Values estimated by a neural network for real and hypothetical materials.

According to ML-r2SCAN+U, MnZr(BO3)2 (space group R-3) (remark: without LO-TO splitting) has a highest-frequency Γ mode without LO–TO splitting of 1240 1/cm.
At the ML-r2SCAN+rVV10 level, Sr3Sc2Al5AgS14 (space group P212121) (remark: without LO-TO splitting) shows a highest-frequency Γ mode without LO–TO splitting of 517 1/cm.
According to ML-r2SCAN+rVV10, NpOCl4 (space group I4/m) (remark: without LO-TO splitting) has a highest-frequency Γ mode without LO–TO splitting of 527 1/cm.
At the ML-r²SCAN level, NaGaO2 (space group P2_1) (remark: without LO-TO splitting) shows a highest-frequency Γ mode without LO–TO splitting of 752 1/cm.
At the ML-HSE level, LaTiNbO6 (space group P3) (remark: without LO-TO splitting) shows a highest-frequency Γ mode without LO–TO splitting of 780 1/cm.
At the ML-r²SCAN level, CdTi4(AsO4)6 (space group P2_1/c) (remark: without LO-TO splitting) shows a highest-frequency Γ mode without LO–TO splitting of 1024 1/cm.
According to ML-r2SCAN+U+rVV10, RhO2 (space group P-3m1) (remark: without LO-TO splitting) has a highest-frequency Γ mode without LO–TO splitting of 618 1/cm.
According to ML-r2SCAN+U, MnZn4SnO6 (space group Cm) (remark: without LO-TO splitting) has a highest-frequency Γ mode without LO–TO splitting of 578 1/cm.
According to ML-r²SCAN, NaBa2NH2 (space group P-1) (remark: without LO-TO splitting) has a highest-frequency Γ mode without LO–TO splitting of 893 1/cm.
At the ML-r²SCAN level, CaPr2O4 (space group Pnma) (remark: without LO-TO splitting) shows a highest-frequency Γ mode without LO–TO splitting of 593 1/cm.
According to ML-r²SCAN, NaAgO (space group I4/mmm) (remark: without LO-TO splitting) has a highest-frequency Γ mode without LO–TO splitting of 514 1/cm.
According to ML-r²SCAN, NO2F (space group Cmcm) (remark: without LO-TO splitting) has a highest-frequency Γ mode without LO–TO splitting of 1827 1/cm.